Machine-learning estimates, not calculations

At the estimated hybrid DFT (HSE06) level, an As substitutional on O neighboring a Nb substitutional on Al in theta-Al2O3 (space group C2/m) (remark: shallow levels aren't counted) shows a (3+/2+) level's depth below the conduction band minimum of 5.4 eV.
At the surrogate hybrid DFT (HSE06) level, a Si substitutional on In neighboring a Ta substitutional on Ga in monoclinic ZnGaInO4 (space group P2/m) (atomically ordered alloy) shows an E_bind (positive = bound) for (Si(In)-Ta(Ga))³⁺ formed from Si(In)⁺ + Ta(Ga)²⁺ of -0.26 eV.